Estimated by a model fitted to DFT

Calculations on Fm-3m La(100) deposited on P63/mcm Zr5Si3(10-10) with ML-r2SCAN+rVV10 yield a work of separation of 2.5 J/m². With ML-r2SCAN+rVV10, we obtain for P21/c As2Se3(010) deposited on R-3m KErS2(10-14) a work of separation of 0.4 J/m². With ML-r2SCAN+rVV10, we obtain for P21/c MoO2(010) deposited on P4/nmm BiOI(001) (remark: this method failed a lab check: work of separation) a work of separation of 0.2 J/m². Calculations on Im-3m Ta(110) deposited on Pm-3m PbTiO3(100) with ML-r2SCAN+rVV10 (remark: this method failed a lab check: work of separation) yield a work of separation of 3.2 J/m². With ML-r2SCAN+rVV10, we obtain for Fd-3m Si(111) on R-3c CaCO3(0001) a work of separation of 1.1 J/m². Calculations on P63/mmc Ru2B3(10-12) deposited on I41/a BaWO4(101) with ML-r2SCAN+rVV10 (remark: this method failed a lab check: work of separation) yield a work of separation of 1.1 J/m². Calculations on Fm-3m KH(110) deposited on Pm-3m SrZrO3(110) with ML-r2SCAN+rVV10 yield a work of separation of 0.9 J/m². With ML-r2SCAN+rVV10, we obtain for P63/mmc Os(10-11) on P63/mmc PdTe(10-10) a work of separation of 2.7 J/m². Calculations on P4/nmm LaOF(001) deposited on F-43m CdS(110) with ML-r2SCAN+rVV10 yield a work of separation of 0.7 J/m². With ML-r2SCAN+rVV10, we obtain for Fm-3m Au(111) deposited on I41/amd BaCu2O2(112) (remark: this method failed a lab check: work of separation) a work of separation of 1.1 J/m². With ML-r2SCAN+rVV10, we obtain for P63mc Ru7B3(0001) deposited on Cmcm HfGe2(010) a work of separation of 4.3 J/m². With ML-r2SCAN+rVV10, we obtain for Pm-3m MgPd(100) deposited on Fm-3m Ni(100) a work of separation of 3.2 J/m².